Neural-network predictions:

Cs2Rb6Zr3Cu9GeF40 [#2]; ML-r²SCAN; mean electron mass 10.8 electron masses